Source of all values: a machine-learned model estimating the named method's output, not calculations or measurements. Some random noise has been added.

ML-estimated r2SCAN+rVV10 | Au (111) in contact with LiTaO3 (10-10) (lithium niobate structure) across an interface containing Mg at a dose of 6.4e14 cm^-2 (remark: this method failed a lab check: a work of adhesion's change between two substrates) | relaxed interfacial work of separation | about 1.5 J m-2
Here the interfacial work of separation for a film of Al (111) on TaB (111) (CrB structure) with F at an areal density of 6.1 nm^-2 at the interface (remark: this method has passed no lab check, and failed one on pairs that react) is given by ML-estimated r2SCAN+rVV10 as about 2.14 J m-2.
We consider the Pd (111)/WO3 (010) (monoclinic tungsten trioxide structure) interface after the addition of an amount of F equivalent to 1/4 ML (remark: this method failed a lab check: a work of adhesion's change between two substrates), for which the ML-estimated r2SCAN+rVV10 relaxed separation work (lower of the values for leaving the impurity on the film or on the substrate) is 1.13 J m-2.
With exchange and correlation described by ML-estimated r²SCAN, the impurity-modified work of separation for the interface between Ir (111) and In2O3 (0001) (corundum structure) containing a sheet density of 1.0e15 F atoms per cm² (remark: not checked against measurements) is 0.8 J m-2.
At the ML-estimated r2SCAN+rVV10 level, the work of separation (relaxed, with the impurity staying on whichever surface gives the lower energy) for a layer of CuZn (110) on a substrate of ZrN (001) (rock salt structure) with B impurities at 7.4e14 cm⁻² sandwiched between them (remark: this method has passed no lab check, and failed one on pairs that react) is 3.6 J m-2.
The ML-estimated r²SCAN work of separation for Pd (111) bonded to ZrO2 (001) (tetragonal zirconia structure) with 3.9 Cr atoms per square nanometre in between (remark: not checked against measurements) is about 1.2 J m-2.
For an interface holding 8.3e14 atoms/cm² of S between Ta (110) and AlF3 (10-10) (rhombohedral trifluoride structure) (remark: not checked against measurements), the work of separation (relaxed separated slabs minus the joined interface, per unit area, with the impurity on its preferred side) expected from ML-estimated r²SCAN is about 0.0 J m-2.
This section concerns the CuPd (110)/PbF2 (111) (fluorite structure) boundary decorated with an amount of N equivalent to 1/3 ML (remark: this method failed a lab check: a work of adhesion's change between two substrates), whose impurity-modified work of separation in ML-estimated r2SCAN+rVV10 is 0.39 J m-2.
Turning to a film of NiAl (110) on Sc2O3 (110) (bixbyite structure) with 11.7 atoms of F per square nanometre at the interface (remark: not checked against measurements), the ML-estimated r²SCAN relaxed adhesion energy (work per area to split the interface, minimized over which surface keeps the impurity) amounts to about 1.5 J m-2.
Q: What is the ML-estimated r²SCAN work of separation (relaxed separated slabs minus the joined interface, per unit area, with the impurity on its preferred side) for Co (0001) in contact with Al-terminated V2AlC (0001) (211 MAX structure) across an interface containing an amount of Ti equivalent to 1/3 ML (remark: not checked against measurements)? A: about 2.39 J m-2.
The ML-estimated r²SCAN relaxed film-substrate work of separation for Nb (110) bonded to HfO2 (210) (polar orthorhombic hafnia structure) with a sheet density of 8.8e14 H atoms per cm² in between (remark: not checked against measurements) is 1.1 J m-2.
Density functional theory with ML-estimated r²SCAN puts the relaxed separation energy per unit area for a film of Nb (110) on HfO2 (210) (polar orthorhombic hafnia structure) with F at a coverage of 0.60 ML at the interface (remark: not checked against measurements) at 1.1 J m-2.
For a system consisting of the Ni (001)/PdCoO2 (01-12) (delafossite structure) stack with O at 0.59 monolayer coverage between the layers (remark: not checked against measurements), the ML-estimated r²SCAN interfacial work of separation (both surfaces relaxed, impurity retained by the one that binds it more strongly) is 1.48 J m-2.
